Estimates from a network trained on simulations for materials that may not exist.

Calculations on tin substituting for antimony in monoclinic FeSbTe (C2, no. 5) with ML-r2SCAN with HSE06 band edges (remark: further charges may be stable) yield a (0/1-) CTL above the VBM of 0.3 eV. With an ML model of the study of a defect (r2SCAN+rVV10, against HSE06's band edges), we obtain for selenium substituting for fluorine in monoclinic fluoranil (P2_1/c, no. 14) (remark: further charges may be stable) a mid-gap defect formation energy in the most favourable chemical-potential limit of 1.8 eV. With ML-r2SCAN+rVV10, we obtain for rhombohedral Mg3Te4 (R-3m, no. 166) a shear modulus G of 16 GPa. With ML-RPBE, we obtain for rhombohedral Sn6InTe8 (0001) (R-3, no. 148) an adsorption energy of OH calculated with the RPBE functional of 0.2 eV. With ML-r²SCAN, we obtain for hexagonal Zn6Pd4La (P-6m2, no. 187) a shear modulus G of 25 GPa. Calculations on monoclinic RbHSe5 (Cm, no. 8) with ML-r2SCAN+rVV10 yield a hole effective mass mh* of 0.9 m0. Calculations on cubic Ca6Ge2O (1 1 1) (Fm-3m, no. 225) (from the bulk band edges) with ML-r²SCAN yield a VBM depth below vacuum of 3.3 eV. Calculations on orthorhombic AlTlO2 (Ima2, no. 46) with ML-r²SCAN (remark: without LO-TO splitting) yield a highest-frequency Γ mode without LO–TO splitting of 854 1/cm. Calculations on ZnW3Se9 (P-3m1) with ML-HSE yield a predicted VBM–CBM gap of 0.3 eV. Calculations on YRh2 on Cd2SeTe(110) with ML-r²SCAN yield an interfacial energy per unit area (γ_int) of 0.1 J m⁻². Calculations on a bilayer of TcO2 with ML-r2SCAN+rVV10 (remark: this method failed a lab check) yield a separation work of 0.42 J m⁻². With ML-r2SCANh, we obtain for monoclinic K2Ge6O13 (C2/m, no. 12) a high-frequency dielectric constant of 3.0.